Estimates, from a fitted model

Columns: ML-estimated refractive index; ML-estimated formation enthalpy [eV atom⁻¹]; ML-estimated bulk modulus K [GPa]; ML-estimated highest zone-centre phonon frequency [meV]
Eu$_5$H$_4$Si$_{10}$N$_{17}$Br$_3$ is 2.1 -1.4 90 210
Zn$_{0.986}$Sb$_{0.1036}$Te$_{0.755}$As$_{0.1554}$ is 3.0 -0.48 52 28
TeH$_4$O$_5$ is 1.7 -1.0 34 370
Br$_3$H$_4$HgKO$_2$ is 1.7 -1.0 15 290
sodium copper bismuth oxide NaCu$_2$BiO$_4$ is 2.4 -1.2 60 77
CdP is 3.8 -0.17 66 42
Na2Sr(CO3)2 is 1.6 -2.2 50 180
BaFeH5 [P21/c] is 2.0 -0.34 36 240
hafnium manganese nickel fluoride Hf$_2$Mn$_3$NiF$_{18}$ is 1.5 -3.2 33 83
LiBi$_3$(FO$_2$)$_2$ is 2.2 -1.8 66 81
VB5H4F2 [Pbcn] is 1.8 -0.8 31 330
GeNF is 1.8 -1.2 65 110
Rb2Mn2Cr3O12 is 2.1 -2.0 30 120
bismuth iron oxide Bi$_3$Fe$_5$O$_{12}$ is 2.4 -1.5 90 100
CaPr$_2$Ni$_2$P$_2$O$_{11}$ is 1.9 -2.9 120 130
Pr1.6Eu0.4NiIrO6 [P21/c] is 1.7 -2.4 170 84